Machine-learning estimates for possibly hypothetical materials (not simulated directly):

Calculations on GePb3S14Sn3Sr3 (space group R3) with ML-r2SCAN shifted to the HSE06 gap+SOC yield a refractive index at long wavelengths of 2.59. Calculations on FO4Sn2V (space group P21/c) (at 300 K) with ML-r2SCAN yield a heat capacity weighted anharmonic linewidth percent of frequency of 4.06. With ML-r2SCAN+rVV10, we obtain for Ag7SbSe6 (space group R3) a bulk over shear modulus of 4.41. With ML-r2SCAN+rVV10, we obtain for BaLiSb (space group P63/mmc) a mean phonon frequency of 151 cm-1. With ML-r2SCAN, we obtain for In12Pt6Ti2V (space group R-3m) a bulk over shear modulus of 2.72. Calculations on Ag3Al2Ca (space group Cmcm) with ML-r2SCAN yield an interband ε2 (3 eV) of 9.8. Calculations on Sr3YScO6 (space group R-3c) (at 300 K) with ML-r2SCAN yield a median speed (heat carriers) of 3.20 km/s. Calculations on O6SrTeZr (space group P-31c) with ML-GW (G0W0@r2SCAN) yield a predicted least direct gap with spin-orbit coupling of 5.93 eV. Calculations on Al2Ga4Si3 (space group C2/m) with ML-r2SCAN yield a sunlight absorbed by an opaque piece of 24.7 %. Calculations on Ba3PdSe4 (space group Pmn21) with ML-r2SCAN+rVV10 yield an elastic constant (C44) of 15.1 GPa. With ML-r2SCAN shifted to the HSE06 gap+SOC, we obtain for Br6CsFr2Rb3 (space group Pnc2) a predicted onset above band gap of 0.094 eV. Calculations on Al5Cu4TcNi2 (space group P63mc) with ML-r2SCAN yield a reflectance (650 nm) of 56.1 %. Calculations on MgGa15Fe5Si6 (space group C2/m) with ML-r2SCAN yield a states at the Fermi level of 0.187 per eV per atom. With ML-r2SCAN, we obtain for Ir6Ru5W (space group Immm) an elastic constant (C66) of 241.1 GPa. Calculations on GdSeCl (space group P4/nmm) with ML-r2SCAN+rVV10 yield a volume of 23.4 Å³/atom. With ML-r2SCAN, we obtain for Cu2LaNi2 (space group I4/mmm) a width of hyperbolic range of 0.000 eV.